Read every value below as a machine-learned estimate of what the stated method would give, not as a calculation or measurement. Some random noise has been added.

With exchange and correlation described by ML-predicted HSE06, the Eb for neutral pair from neutral constituents (positive means attraction) for the Ru-Ru pair (Ru_Al–Ruᵢ) in rhombohedral perovskite LaAlO₃ is about 1.2 eV.
ML-predicted r²SCAN puts the film-substrate work of separation (including relaxation, with the impurity remaining on the surface where it is more stable) for a layer of Sn (100) on a substrate of MoB2 (10-14) (rhombohedral MoB2 structure) with 9.6 atoms/nm² of aluminum sandwiched between them (remark: not checked against measurements) at about 1.0 J m-2.
System: YF3 (010) (β-YF3 structure) covered first with 7.2 magnesium atoms per square nanometre and then with Zn (0001) (remark: not checked against measurements); functional: ML-predicted r²SCAN; separation energy per unit area (after relaxation, impurity kept on the side that minimizes the energy): 0.77 J m-2.
The entry for a complex of a Sr-on-W substitution and a Pt interstitial defect (Sr_W–Pt_i) in 2H-WSe2 records the ML-predicted HSE06 binding energy Eb for neutral defects (positive if bound) as about 1.5 eV.
ML-predicted HSE06 binding energy (positive if they attract) (between neutral defects) for interstitial Ag next to interstitial Co in diamond-cubic Ge (Fd-3m): 1.13 eV.
